ML-r2SCAN+rVV10 predicts that vanadium(110) on a barium fluoride (110) substrate (remark: this method failed a lab check) has a work of separation of 0.71 J/m².